Estimates for ideal, clean interfaces

formula & method & remark & result \\
\hline
perovskite potassium magnesium hydride (110) deposited on tetragonal zinc silicon arsenide (110) & estimated r2SCAN+rVV10 & - & work per unit area to separate the interface into two free surfaces 1.21 J m⁻² \\
cubic CoGa(110) deposited on L12 CuAu3(111) & estimated r2SCAN+rVV10 & - & work per unit area to separate the interface into two free surfaces 2.55 J m⁻² \\
cubic lanthanum tristannide (100) deposited on rhombohedral yttrium oxyfluoride (0001) & estimated r2SCAN+rVV10 & this method failed a lab check: work of separation & work per unit area to separate the interface into two free surfaces 0.64 J m⁻² \\
P-6m2 WN(10-10) on Im-3m Nb(110) & estimated r2SCAN+rVV10 & - & work per unit area to separate the interface into two free surfaces 4.13 J m⁻² \\
orthorhombic scandium monosilicide (001) deposited on cubic zinc sulfide (110) & estimated r2SCAN+rVV10 & this method failed a lab check: work of separation & work per unit area to separate the interface into two free surfaces 1.09 J m⁻² \\
Cu(001) on La-ended La2SiO5(010) (X1 oxyorthosilicate structure) & estimated r2SCAN+rVV10 & this method failed a lab check: a work of adhesion's change between two substrates & reversible work per unit area to separate the interface into two free surfaces 0.96 J m⁻² \\
zirconium(0001)–C-terminated antiperovskite-type Ti3AlC(001) interface & estimated r2SCAN+rVV10 & this method has passed no lab check, and failed one on pairs that react & reversible work per unit area to separate the interface into two free surfaces 3.75 J m⁻² \\
tetragonal TiGa3(001) deposited on trigonal hafnium disulfide (0001) & estimated r2SCAN+rVV10 & this method failed a lab check: work of separation & work per unit area to separate the interface into two free surfaces 0.97 J m⁻² \\
Cmcm YGe(111) on Fm-3m LuS(100) & estimated r2SCAN+rVV10 & - & work per unit area to separate the interface into two free surfaces 1.13 J m⁻² \\
cubic ScAuSn(100) deposited on cubic boron nitride (110) & estimated r2SCAN+rVV10 & - & work per unit area to separate the interface into two free surfaces 0.73 J m⁻² \\
cubic iron(100) deposited on B2 TbMg(110) & estimated r2SCAN+rVV10 & - & work per unit area to separate the interface into two free surfaces 2.57 J m⁻² \\
hexagonal Hf5Ge3(0001) deposited on fcc gold(111) & estimated r2SCAN+rVV10 & - & work per unit area to separate the interface into two free surfaces 3.57 J m⁻² \\
tetragonal strontium hydride chloride (001) deposited on rhombohedral NaRhO2(10-14) & estimated r2SCAN+rVV10 & - & work per unit area to separate the interface into two free surfaces 0.32 J m⁻² \\
P21/m ZrSe3(101) on Pnma LaGaO3(100) & estimated r2SCAN+rVV10 & - & work per unit area to separate the interface into two free surfaces 0.57 J m⁻² \\
C49 zirconium disilicide (010) deposited on CsCl-type TmTl(110) & estimated r2SCAN+rVV10 & - & work per unit area to separate the interface into two free surfaces 2.57 J m⁻² \\
rhombohedral Pt3Te4(0001) deposited on rhombohedral KNdTe2(10-14) & estimated r2SCAN+rVV10 & this method failed a lab check: work of separation & work per unit area to separate the interface into two free surfaces 0.43 J m⁻² \\
monoclinic CuAl(11-2) deposited on chalcopyrite zinc tin antimonide (110) & estimated r2SCAN+rVV10 & this method failed a lab check: work of separation & work per unit area to separate the interface into two free surfaces 1.55 J m⁻² \\
P-3m1 SrMg2N2(10-11) on Fm-3m PrN(100) & estimated r2SCAN+rVV10 & - & work per unit area to separate the interface into two free surfaces 1.33 J m⁻² \\
I4/mmm NbGa3(101) on P-62m Pt2Ge(11-21) & estimated r2SCAN+rVV10 & - & work per unit area to separate the interface into two free surfaces 3.12 J m⁻² \\
cubic Co2MnGa(110) deposited on tetragonal strontium orthotitanate (001) & estimated r2SCAN+rVV10 & this method failed a lab check: work of separation & work per unit area to separate the interface into two free surfaces 1.26 J m⁻² \\
tetragonal SrGa4(103) deposited on trigonal lanthanum oxide (0001) & estimated r2SCAN+rVV10 & this method failed a lab check: work of separation & work per unit area to separate the interface into two free surfaces 0.87 J m⁻² \\
P42/mnm IrO2(110) on R-3m Bi2Te3(0001) & estimated r2SCAN+rVV10 & this method failed a lab check: work of separation & work per unit area to separate the interface into two free surfaces 0.83 J m⁻² \\
cubic LaMg(100) deposited on tetragonal zirconia(001) & estimated r2SCAN+rVV10 & this method failed a lab check: work of separation & work per unit area to separate the interface into two free surfaces 1.65 J m⁻² \\
Pm-3n V3Sb(100) on C2/m NbAs2(10-1) & estimated r2SCAN+rVV10 & - & work per unit area to separate the interface into two free surfaces 2.71 J m⁻² \\
hexagonal SrAg5(10-10) deposited on monoclinic cobalt monogermanide (100) & estimated r2SCAN+rVV10 & - & work per unit area to separate the interface into two free surfaces 1.93 J m⁻² \\
MAX-phase Ti2GaN(10-10) deposited on hexagonal molybdenum diselenide (0001) & estimated r2SCAN+rVV10 & this method failed a lab check: work of separation & work per unit area to separate the interface into two free surfaces 0.55 J m⁻² \\
hexagonal PtSb(10-10) deposited on cubic sodium selenide (111) & estimated r2SCAN+rVV10 & this method failed a lab check: work of separation & work per unit area to separate the interface into two free surfaces 0.43 J m⁻² \\
Sc(0001) on PbWO4(101) (scheelite structure) & estimated r2SCAN+rVV10 & this method failed a lab check: a work of adhesion's change between two substrates & reversible work per unit area to separate the interface into two free surfaces 2.48 J m⁻² \\
Ru(0001) on LaInO3(001) (orthorhombic perovskite structure) & estimated r2SCAN+rVV10 & this method failed a lab check: a work of adhesion's change between two substrates & reversible work per unit area to separate the interface into two free surfaces 2.05 J m⁻² \\
cubic MgPd(110) deposited on pyroxene-type BiGaO3(001) & estimated r2SCAN+rVV10 & this method failed a lab check: work of separation & work per unit area to separate the interface into two free surfaces 1.35 J m⁻² \\
I41/amd YSi2(001) on Pm-3m VIr3(111) & estimated r2SCAN+rVV10 & - & work per unit area to separate the interface into two free surfaces 3.97 J m⁻² \\
tetragonal titanium aluminide (101) deposited on trigonal platinum diselenide (0001) & estimated r2SCAN+rVV10 & - & work per unit area to separate the interface into two free surfaces 1.52 J m⁻² \\